At the ML-r²SCAN level, ZrRu deposited on InAlP2 (110) shows an interface energy of 0.43 J/m².
At the ML-r²SCAN level, LaSi2 deposited on AlGaN2 (000-1) shows an interface energy of 0.59 J/m².
According to ML-r²SCAN, YCu2 on β-Ga2O3(-201) has an interface energy of -3.96 J/m².
According to ML-r²SCAN, FeB4 deposited on 6H-SiC (0001) has an interface energy of 1.91 J/m².
At the ML-r²SCAN level, Ru2Si deposited on Ge (001) shows an interface energy of 0.80 J/m².
According to ML-r²SCAN, PdZn deposited on ZnS (110) has an interface energy of 1.30 J/m².
At the ML-r²SCAN level, RhGa deposited on AlGaSb2 (110) shows an interface energy of 0.50 J/m².
According to ML-r²SCAN, Ta2Co deposited on AlAs (110) has an interface energy of 1.12 J/m².
According to ML-r²SCAN, NbIr deposited on BP (001) has an interface energy of 1.37 J/m².
At the ML-r²SCAN level, Ca2N on In2AsP(001) shows an interface energy of -0.99 J/m².
According to ML-r²SCAN, TiGa3 on Ga2AsP(001) has an interface energy of 0.96 J/m².
According to ML-r²SCAN, Rh on Ga2AsP(110) has an interface energy of -0.69 J/m².
According to ML-r²SCAN, TiSb deposited on CdSe (000-1) has an interface energy of 0.05 J/m².
According to ML-r²SCAN, PdSn deposited on Ga2AsSb (110) has an interface energy of 0.60 J/m².
According to ML-r²SCAN, Hf2Ga3 deposited on AlGaN2 (10-10) has an interface energy of 0.92 J/m².
According to ML-r²SCAN, Na deposited on AlAs (110) has an interface energy of -0.41 J/m².
At the ML-r²SCAN level, Mo2N on Si(001), with segregated Ca shows an interface energy of 0.63 J/m².
At the ML-r²SCAN level, LaSi2 deposited on Ge (111) shows an interface energy of -0.14 J/m².
At the ML-r²SCAN level, V3Pd on BAs(001) shows an interface energy of 0.94 J/m².
According to ML-r²SCAN, PtSn on 6H-SiC(000-1) has an interface energy of 1.33 J/m².
According to ML-r²SCAN, VNi2Ga deposited on InGaP2 (001) has an interface energy of 0.21 J/m².
According to ML-r²SCAN, V3Pd deposited on 4H-SiC (000-1) has an interface energy of 1.43 J/m².
At the ML-r²SCAN level, Zr6FeAl2 deposited on Ga2AsSb (001) shows an interface energy of -0.43 J/m².
At the ML-r²SCAN level, ZrN on GaSb(001) shows an interface energy of 1.34 J/m².
According to ML-r²SCAN, Hf2Pd deposited on BeTe (110) has an interface energy of 0.53 J/m².
At the ML-r²SCAN level, Ag3Sn deposited on CdZnTe2 (110) shows an interface energy of 0.54 J/m².
At the ML-r²SCAN level, MgCu2 deposited on 3C-SiC (110) shows an interface energy of 2.16 J/m².
According to ML-r²SCAN, CoSi on BP(110) has an interface energy of 2.30 J/m².
According to ML-r²SCAN, Ni2P on InGaP2(110) has an interface energy of 0.87 J/m².
According to ML-r²SCAN, Er5Si3 on GaN(10-10) has an interface energy of -0.07 J/m².
At the ML-r²SCAN level, IrGa deposited on β-Ga2O3 (001) shows an interface energy of 1.05 J/m².
At the ML-r²SCAN level, Hf2Ga3 deposited on Si (110), with interfacial S shows an interface energy of 0.50 J/m².